Estimates for ideal, clean interfaces

## film of LaCd(111) on barium antimonate (11-20)
surrogate r2SCAN+rVV10 results
remark: this method failed a lab check: work of separation
work of separation: 3.72 J/m²

## Pm-3m ScRh3(110) on Pm-3m PrHg(110)
surrogate r2SCAN+rVV10 results
work of separation: 3.83 J/m²

## P3121 IrGe4(0001) on Pmn21 Cu2MgSiSe4(110)
surrogate r2SCAN+rVV10 results
remark: this method failed a lab check: work of separation
work of separation: 0.83 J/m²

## film of hexagonal carbon(0001) on barium peroxide (110)
surrogate r2SCAN+rVV10 results
remark: this method failed a lab check: work of separation
work of separation: 0.44 J/m²

## film of HfRu(110) on LuMg(110)
surrogate r2SCAN+rVV10 results
work of separation: 3.31 J/m²

## film of lead(111) on PdCu3(111)
surrogate r2SCAN+rVV10 results
work of separation: 2.1 J/m²

## film of SrSn2As2(0001) on cubic germanium telluride (100)
surrogate r2SCAN+rVV10 results
remark: this method failed a lab check: work of separation
work of separation: 0.37 J/m²

## film of NbPd3(112) on SrTl(110)
surrogate r2SCAN+rVV10 results
work of separation: 2.41 J/m²

## film of pentaniobium trisilicide (110) on monoclinic molybdenum dioxide (100)
surrogate r2SCAN+rVV10 results
work of separation: 2.88 J/m²

## film of scandium diboride (10-11) on HfMo2(111)
surrogate r2SCAN+rVV10 results
work of separation: 4.59 J/m²

## film of MgPd(111) on YGe(001)
surrogate r2SCAN+rVV10 results
work of separation: 2.57 J/m²

## film of NdHg(110) on cubic cadmium selenide (110)
surrogate r2SCAN+rVV10 results
remark: this method failed a lab check: work of separation
work of separation: 1.13 J/m²

## Pm-3m Sc3InN(110) on C2/m Hf2Te(001)
surrogate r2SCAN+rVV10 results
work of separation: 1.38 J/m²

## film of ruthenium(0001) on silver hexafluoroantimonate (100)
surrogate r2SCAN+rVV10 results
remark: this method failed a lab check: work of separation
work of separation: 1.2 J/m²

## film of tungsten ditelluride (001) on tetragonal yttrium disilicide (101)
surrogate r2SCAN+rVV10 results
work of separation: 0.81 J/m²

## P63/mmc AuSn(10-10) on Pm-3m ZrRh3(100)
surrogate r2SCAN+rVV10 results
work of separation: 2.86 J/m²